Estimated by a model fitted to DFT

When a film of hexagonal AuSn (101̄1) on trigonal HfSe₂ (0001) is calculated with ML-predicted r2SCAN+rVV10 (remark: this method failed a lab check: work of separation), the work of interfacial separation is 0.52 J m⁻².
When a film of hexagonal TiSe (101̄0) on L21 Co₂FeAl (110) is calculated with ML-predicted r2SCAN+rVV10, the work of interfacial separation is 2.28 J m⁻².
When Fm-3m YH2(110) on P213 RuSi(100) is calculated with ML-predicted r2SCAN+rVV10 (remark: this method failed a lab check: work of separation), the work of interfacial separation is 2.38 J m⁻².
We ran ML-predicted r2SCAN+rVV10 on R-3m Bi(01-12) on P213 RuSi(110) (remark: this method failed a lab check: work of separation) and found that its work of interfacial separation is 1.77 J m⁻².
We ran ML-predicted r2SCAN+rVV10 on a film of trigonal Ti₆O (0001) on trigonal SrSb₂O₆ (112̄0) (remark: this method failed a lab check: work of separation) and found that its work of interfacial separation is 5.56 J m⁻².
When a film of tetragonal AcOBr (001) on kesterite Cu₂ZnGeTe₄ (001) is calculated with ML-predicted r2SCAN+rVV10, the work of interfacial separation is 0.41 J m⁻².
We ran ML-predicted r2SCAN+rVV10 on Fm-3m PbF2(110) on Ima2 Sr2In2O5(100) and found that its work of interfacial separation is 1.7 J m⁻².
We ran ML-predicted r2SCAN+rVV10 on a film of cubic TaIr₃ (100) on rhombohedral Sb (0001) and found that its work of interfacial separation is 2.8 J m⁻².
We ran ML-predicted r2SCAN+rVV10 on a film of B2 VTc (110) on orthorhombic BaH₂ (001) (remark: this method failed a lab check: work of separation) and found that its work of interfacial separation is 1.38 J m⁻².
We ran ML-predicted r2SCAN+rVV10 on a film of orthorhombic Cu₃Ge (001) on hexagonal WN (101̄0) and found that its work of interfacial separation is 1.27 J m⁻².
We ran ML-predicted r2SCAN+rVV10 on Ag(001) on LiNbO3(11−20) (lithium niobate structure) (remark: this method failed a lab check: a work of adhesion's change between two substrates) and found that its work of separation (WoS) is 0.7 J m⁻².
We ran ML-predicted r2SCAN+rVV10 on I4/mmm NbGa3(101) on I41md NbAs(103) and found that its work of interfacial separation is 2.13 J m⁻².